# Approximate values from a learned model for possibly hypothetical materials

Mg21Mn5AlZn3Pd6 in P-43m, (110) surface / ML-RPBE / H adsorption energy (RPBE) -0.32 eV
ErNiO4Cl in P21/c / ML-r2SCAN / hole effective mass m_h* 2.26 mₑ